Estimates from a network trained on simulations for materials that may not exist.

When the amorphous P0.9Ta0.1O2.5–Si3Ge interface is calculated with ML-r²SCAN with hybrid band edges (remark: a learned potential made the glass; this method failed a lab check), the ΔEc (insulator minus the semiconductor) is 3.39 eV.
We ran ML-r²SCAN+rVV10 with HSE06 band edges on Ca on Mg's site in Mg2CaS3 (Cc) (in the growth that favours it most) (remark: further charges may be stable) and found that its formation energy ΔEf with the Fermi level at the center of the bandgap is 0.56 eV.
When monoclinic CuLa(SO4)2 (C2/m, no. 12) is calculated with ML-r²SCAN (remark: without LO-TO splitting), the maximum zone-center phonon frequency (no LO-TO splitting) is 1241 cm-1.
When monoclinic Cs2PbZn2S4 (C2/m, no. 12) is calculated with ML-r²SCAN, the electron band mass is 0.51 m_e.
When amorphous Ta0.78Ba0.17Ge0.05O2.22 is calculated with ML-r²SCAN (remark: a learned potential made the glass), the low-frequency dielectric constant is 17.2.
When Cmcm LaRh(010) on P63mc ZnO(10-10) is calculated with ML-r²SCAN+rVV10 with HSE06 band edges (remark: this method failed a lab check), the electron injection barrier is -0.20 eV.
When amorphous Co0.8Ti0.1Ni0.1 is calculated with ML-r²SCAN (remark: a learned potential made the glass), the mass density is 8.43 g/cm^3.
We ran ML-r²SCAN+rVV10 on a CuAlO2 (10-10) [P63/mmc]/LiTl (110) [Pm-3m] stack (remark: this method failed a lab check) and found that its work of separation is 0.94 J m-2.
When a (110)-oriented surface of triclinic Ag2W2O7 (P-1, no. 2) (from the bulk band edges) is calculated with ML-r²SCAN, the E_vac − E_VBM is 6.58 eV.
We ran ML-r²SCAN+rVV10 on a learned potential's paths on F_i diffusion in tetragonal Ba5Sb3F (I4/mcm, no. 140) (ion charge: -1, path: the easiest) and found that its migration energy ΔEm is 0.66 eV.
When PbSb2(PO4)2(P2O7)2 (R-3) is calculated with ML-r²SCAN+rVV10, the electron band mass is 1.19 m_e.
We ran ML-HSE06 on triclinic Sr2Cu(HMoO3)2(MoO3)2 (P-1, no. 2) and found that its ε∞ is 5.23.
When hexagonal Zr3V2Sc3 (P63/mcm, no. 193) is calculated with ML-r²SCAN+rVV10, the shear elastic modulus is 36.3 GPa.
When tetragonal Ca3Cr3Co2O16 (P4mm, no. 99) is calculated with ML-r²SCAN+U and HSE06, the static dielectric constant ε0 is 9.1.
We ran ML-HSE06 + SOC on the Al0.125Ga0.875As0.375Sb0.625/AlP heterojunction, (001) orientation, at the in-plane lattice constant of InAs (remark: this method failed a lab check) and found that its conduction band offset Ec(second layer) − Ec(first layer) is -0.24 eV.
When amorphous Mg0.79Ga0.21O1.105 is calculated with ML-r²SCAN (remark: a learned potential made the glass), the estimated bandgap with tail states is 3.22 eV.
We ran ML-DD-RSH-CAM on substitutional Er on the Ti site in tetragonal TiSnO4 (I41md, no. 109) (remark: further charges may be stable; 4f levels left out) and found that its trap level Et − Ev (0/-) is 1.09 eV.
When tetragonal BaLaAu2 (P4/mmm, no. 123) is calculated with ML-r²SCAN, the K0 is 51.0 GPa.
When the Cu (100)–1L phosphorene interface is calculated with ML-r²SCAN+rVV10 with HSE06 band edges (remark: this method failed a lab check), the electron injection barrier is 0.42 eV.
We ran ML-r²SCAN+rVV10 on a learned potential's paths on In migration by the interstitial mechanism in In8N7P (F-43m) (charge: 3, path: the easiest) and found that its migration energy ΔEm is 1.03 eV.
We ran an ML model of the study of a defect (r²SCAN, against HSE06's band edges, with one trapped carrier's self-interaction removed) on Pb on As's site in ZnAlAsSe (R3m) (remark: further charges may be stable) and found that its defect formation energy at mid-gap under the most favorable growth conditions is 1.95 eV.
When a CuAl2 (211) [I4/mcm]/MoSi2 (110) [I4/mmm] stack is calculated with ML-r²SCAN+rVV10 (remark: this method failed a lab check), the work of separation is 2.85 J m-2.
We ran an ML model of a dielectric-dependent hybrid + SOC on the Na0.5K0.5TaO3/PbTiO3 heterojunction, (001) orientation, at the in-plane lattice constant of LaScO3 (remark: this method failed a lab check) and found that its valence band offset Ev(first layer) − Ev(second layer) is -1.06 eV.
We ran ML-HSE06 on a (10-10)-oriented surface of hexagonal CaCoOSe (P63mc, no. 186) (from the bulk band edges) and found that its E_vac − E_VBM is 5.87 eV.